amorphous In40Zn26Ge17N17 oxide
functional: ML-DFT-r2SCAN
remark: a learned potential made the glass
zero-frequency dielectric constant: 13.2

MoO3 (Pna2_1), point defect N_{O}, in the growth that favours it most
functional: ML-r²SCAN with HSE06 band edges
remark: further charges may be stable
formation energy for EF in the middle of the band gap: 3.50 eV

Ibam V6Si5(010) on P2/c InNbO4(010)
functional: ML-r²SCAN+rVV10 with HSE06 band edges
remark: this method failed a lab check
electron barrier height: 0.88 eV

Eu2MgB2O6 (201) surface (C2/m)
functional: ML-r²SCAN+rVV10
surface energy per unit area: 0.99 J/m^2

BaSr2Zn6As2Pd4 (Fddd), point defect V_{Sr}⁰, Sr-rich
functional: ML-r²SCAN+rVV10
formation energy E_f: 3.29 eV

Pb8HgSc5 (P-6m2)
functional: ML-DFT-r2SCAN
electrical resistivity at 300 K: 66 micro-ohm cm

RuCoCaC2 (11-3) surface (P2/m)
functional: ML-DFT-r2SCAN
surface energy per unit area: 1.45 J/m^2

Zr3ScSb2 (P4mm)
functional: ML-DFT-r2SCAN
estimated band gap: 0.00 eV

amorphous germanium tellurium oxide (Ge0.67Te0.33O2)
functional: ML-r²SCAN with HSE06's shift
remark: a learned potential made the glass; this method failed a lab check
estimated optical band gap (Tauc): 4.13 eV

amorphous SiO2/HfO2 stack with an oxide layer whose cations are 75% praseodymium and 25% tantalum
functional: ML-DFT-r2SCAN
remark: a learned potential made the glass; this method failed a lab check; the HfO2 is largely crystalline
change in threshold voltage: -0.454 V

a-Bi-Sb-Te (27 at.% Sb and 23 at.% Te, balance Bi)
functional: ML-r²SCAN+rVV10
remark: a learned potential made the glass
dens.: 6.99 g cm⁻³

film of Ta on AlGaAs2(001)
functional: ML-DFT-r2SCAN
specific interfacial energy: 0.53 J/m^2